Crystal, Space group, Method, Formation energy per atom [eV atom⁻¹]
Sc2TiRh3, Cmmm, ML-r2SCAN+rVV10, -1.0
YCu6O8Cl, Fm-3m, ML-r2SCAN, -1.3
Mg10Ni7Co3O20, "C2/m, No. 12", ML-r2SCAN+U, -2.1
PtBa3Zn4, "P4/mmm, No. 123", ML-r2SCAN, -0.3
Pt4SnC2Sb, "P-6m2, No. 187", ML-r2SCAN, 0.0
PdRh3Te8, "C2/m, No. 12", ML-r2SCAN+rVV10, -0.4
Hf2GaH, "Pnma, No. 62", ML-r2SCAN, -0.5
Sc2Nb2Zn15, "R-3m, No. 166", ML-r2SCAN, -0.2
TiCuO3, "R-3, No. 148", ML-HSE06+D3, -2.2
ZnGa2GeAs4, "I-42m, No. 121", ML-r2SCAN+rVV10, -0.3
InTi8C15O47F, P1, ML-r2SCANh, -2.1
Ca4Sc12Cr4BiS20, "C2/m, No. 12", ML-r2SCAN+rVV10, -2.0
ScSnO2, "R-3m, No. 166", ML-r2SCAN, -2.6
Y2Pd3, Immm, ML-r2SCAN, -0.9
CoPd5Sr2, "Cmmm, No. 65", ML-r2SCAN, -0.4
CaLa7As2Se6, Imm2, ML-r2SCAN+rVV10, -2.2
Cu3La4MgSn4Pb4, "P-4m2, No. 115", ML-r2SCAN+rVV10, -0.5
YTaRu2, "Fm-3m, No. 225", ML-r2SCAN, -0.4
WNi6Pt, "P4/mmm, No. 123", ML-r2SCAN, -0.1
Ba2CdTi2O7, "Pnma, No. 62", ML-r2SCAN, -3.0
Hf5RuSb2, I4/mcm, ML-r2SCAN, -0.5
Hf6VFe5, "Cmmm, No. 65", ML-r2SCAN, -0.1
Zr2Co2B3, I4/mmm, ML-r2SCAN, -0.6
Na7Ta5Tl7AgHg14, "F-43m, No. 216", ML-r2SCAN, 0.0